Estimated by a model fitted to DFT

Within surrogate r²SCAN+rVV10, a tetragonal AgGaSe2 (101)/half-Heusler LiAlSi (110) stack is found to have a work of separation of 1.03 J/m².
Within surrogate r²SCAN+rVV10, Fm-3m ThSe(100) on Fd-3m ZnGa2O4(100) (remark: this method failed a lab check: work of separation) is found to have a work of separation of 3.02 J/m².
Within surrogate r²SCAN+rVV10, a rock-salt ThGe (100)/tetragonal SrS2 (112) stack (remark: this method failed a lab check: work of separation) is found to have a work of separation of 1.15 J/m².
a cubic Cs2SnCl6 (111)/orthorhombic Ag2GeS3 (100) stack was studied in surrogate r²SCAN+rVV10, where its work of separation equals 0.24 J/m².
Within surrogate r²SCAN+rVV10, a rhombohedral ZnSnF6 (01-12)/rhombohedral CaMgC2O6 (10-11) stack is found to have a work of separation of 0.64 J/m².
Within surrogate r²SCAN+rVV10, a cubic Cu3Au (100)/hexagonal ZrB2 (11-20) stack is found to have a work of separation of 4.3 J/m².
Within surrogate r²SCAN+rVV10, an orthorhombic GeS (100)/chalcopyrite CuInTe2 (001) stack is found to have a work of separation of 0.26 J/m².
zircon-structured ScPO4 (100) with an Al (001) overlayer was studied in surrogate r²SCAN+rVV10 (remark: this method failed a lab check: a work of adhesion's change between two substrates), where its work of separation equals 0.58 J/m².
an orthorhombic RuB2 (100)/hexagonal Nb5N6 (0001) stack was studied in surrogate r²SCAN+rVV10, where its work of separation equals 2.6 J/m².
Within surrogate r²SCAN+rVV10, a hexagonal Zr5Si3 (10-10)/orthorhombic Cr3C2 (001) stack is found to have a work of separation of 4.19 J/m².
a cubic CoAl (100)/tetragonal Dy2O2Te (103) stack was studied in surrogate r²SCAN+rVV10 (remark: this method failed a lab check: work of separation), where its work of separation equals 2.26 J/m².
Within surrogate r²SCAN+rVV10, rock salt-structured ZrC (110) with an Y (0001) overlayer (remark: this method has passed no lab check, and failed one on pairs that react) is found to have a work of separation of 3.88 J/m².
P42/mnm RuIn3(001) on Fm-3m PbSe(100) was studied in surrogate r²SCAN+rVV10, where its work of separation equals 0.67 J/m².
Within surrogate r²SCAN+rVV10, Pm-3m YZn(111) on P4/mmm TaRu(110) is found to have a work of separation of 3.42 J/m².
a tetragonal Ti5Se4 (110)/sillenite-type Bi12SiO20 (110) stack was studied in surrogate r²SCAN+rVV10 (remark: this method failed a lab check: work of separation), where its work of separation equals 1.37 J/m².
Within surrogate r²SCAN+rVV10, an A15 Nb3Au (110)/cubic Cu3NbS4 (100) stack (remark: this method failed a lab check: work of separation) is found to have a work of separation of 2.65 J/m².
a hexagonal TaSi2 (0001)/rhombohedral Ca2PI (0001) stack was studied in surrogate r²SCAN+rVV10 (remark: this method failed a lab check: work of separation), where its work of separation equals 0.45 J/m².
Within surrogate r²SCAN+rVV10, a cubic TmMg (100)/cubic ZnAl2O4 (100) stack (remark: this method failed a lab check: work of separation) is found to have a work of separation of 3.82 J/m².
Pmmn RuB2(110) on Fm-3m CaF2(110) was studied in surrogate r²SCAN+rVV10 (remark: this method failed a lab check: work of separation), where its work of separation equals 1.04 J/m².
Fm-3m YN(100) on P42/mmc PtS(101) was studied in surrogate r²SCAN+rVV10, where its work of separation equals 1.45 J/m².
Within surrogate r²SCAN+rVV10, an orthorhombic PtSi (011)/cubic MgAg (100) stack is found to have a work of separation of 2.1 J/m².
Sc(0001) on Ta2C(0001) (anti-CdI2 structure) was studied in surrogate r²SCAN+rVV10 (remark: this method has passed no lab check, and failed one on pairs that react), where its work of separation equals 4.12 J/m².
Within surrogate r²SCAN+rVV10, R-3m KYS2(10-14) on P3121 Te(10-10) is found to have a work of separation of 0.37 J/m².
Fm-3m RbF(100) on F-43m DyNiSb(100) was studied in surrogate r²SCAN+rVV10, where its work of separation equals 0.64 J/m².
Within surrogate r²SCAN+rVV10, I4/mmm Sr2TiO4(001) on P63mc InN(10-10) is found to have a work of separation of 1.09 J/m².
Within surrogate r²SCAN+rVV10, β-NaFeO2-structured LiGaO2 (010) with a Pd (111) overlayer (remark: this method failed a lab check: a work of adhesion's change between two substrates) is found to have a work of separation of 1.41 J/m².
Within surrogate r²SCAN+rVV10, a hexagonal Ru (0001)/tetragonal CuAu (101) stack is found to have a work of separation of 3.52 J/m².
Within surrogate r²SCAN+rVV10, CuPd(110) on LiGaO2(010) (β-NaFeO2 structure) (remark: this method failed a lab check: a work of adhesion's change between two substrates) is found to have a work of separation of 1.44 J/m².
Within surrogate r²SCAN+rVV10, an α-CaF2 (111)/monoclinic Sc2Si2O7 (010) stack is found to have a work of separation of 1.1 J/m².
Within surrogate r²SCAN+rVV10, a D0a Cu3Al (021)/face-centered cubic Al (110) stack is found to have a work of separation of 2.42 J/m².
Within surrogate r²SCAN+rVV10, a cubic YIr2 (100)/hexagonal PtSb (10-10) stack is found to have a work of separation of 2.85 J/m².
an orthorhombic YGe3 (001)/hexagonal TiB2 (0001) stack was studied in surrogate r²SCAN+rVV10, where its work of separation equals 3.81 J/m².